Values estimated by a neural network for known or invented materials (not simulated directly)

| compound | theory | remark | E$_{v}$(Al$_{0.75}$Ga$_{0.25}$Sb) - E$_{v}$(ZnSe) [eV] |
|---|---|---|---|
| Ga$_{0.25}$Al$_{0.75}$Sb/ZnSe interface on a (001) InP substrate | ML-HSE06 with spin–orbit coupling | this method failed a lab check | 1.4 |